All results below come from a machine-learned surrogate that estimates what the named method would give; none is a calculation or measurement. Some random noise has been added.

We consider a defect pair in germanium with Fe on the Ge sublattice next to the Ni interstitial, for which the ML-estimated HSE06 neutral-pair binding energy (positive when the pair is more stable than its separate neutral parts) is 1.1 eV.
This section concerns the interface between Ag(111) and SnO2(100) (rutile structure) containing 4.0 atoms/nm² of F (remark: this method failed a lab check: a work of adhesion's change between two substrates), whose relaxed adhesion energy (work per area to split the interface, minimized over which surface keeps the impurity) in ML-estimated r2SCAN+rVV10 is about 1.6 J/m2.
Next is the first-neighbour pair formed by Li on the Ge sublattice and W occupying one Si site in SiGe, ordered as zinc blende (the real alloy is random), where ML-estimated HSE06 puts the complex binding energy (sum of the two neutral formation energies minus that of the neutral pair) at about 2.6 eV.
Using ML-estimated HSE06, we find that the defect-pair binding energy for substitutional N on the Ge site and Zr on the Si sublattice side by side in SiGe, ordered as zinc blende (the real alloy is random) (remark: all defects neutral) is 2.7 eV.
For N occupying one Si site located at the Si(111)/PdGa (relaxed from COD 8103055) boundary (remark: an idealized interface), we find the ML-estimated r2SCAN bulk-to-interface transfer energy (dopant energy at the best interface site minus that in the semiconductor) to be about -2.5 eV.
With ML-estimated r2SCAN+rVV10, the interfacial work of separation for AlN(11-20) (wurtzite structure) covered first with Mn at 11.2 atoms per nm² and then with Re(0001) (remark: this method failed its lab check) is 3.5 J/m².
The ML-estimated HSE06 prediction for the complex binding energy (sum of the two neutral formation energies minus that of the neutral pair) of a single Br atom replacing Si in the first coordination shell of one C atom in place of a host Ge atom in SiGe, ordered as zinc blende (the real alloy is random) is 1.32 eV.
For Au(001) in contact with WB(112) (α-MoB structure) across an interface containing C at a dose of 1.2e15 cm^-2 (remark: this method has passed no lab check, and failed one on pairs that react), we find the ML-estimated r2SCAN+rVV10 impurity-modified work of separation to be 1.4 J/m2.
For a system consisting of the Ir(111)/OsB2(210) (ruthenium diboride structure) interface with C at 5.0 atoms per nm² (remark: not checked against measurements), the ML-estimated r2SCAN relaxed film-substrate work of separation is 2.3 J/m².
We consider the first-neighbour pair formed by an interstitial C atom and Mn at a site normally held by Ga in β-Ga2O3, for which the ML-estimated HSE06 pair stabilization energy (energy saved by combining two neutral defects into a neutral complex) is 1.8 eV.
When a single O interstitial in the first coordination shell of substitutional Pt on the Si site in SiGe, ordered as zinc blende (the real alloy is random) is treated with ML-estimated HSE06, the pair dissociation energy (energy needed to split the neutral pair into isolated neutral defects) is about 0.8 eV.
Checked the ML-estimated HSE06 pair binding energy (neutral charge states, negative if unbound) for an extra Na atom between lattice sites next to the H interstitial in SnO2 (P42/mnm) and got 1.2 eV.
Next is one Mg atom in place of a host Si atom at the buried interface of PtAl2-covered Si(110) (remark: an idealized interface), where ML-estimated r2SCAN puts the best-site segregation energy at -3.14 eV.
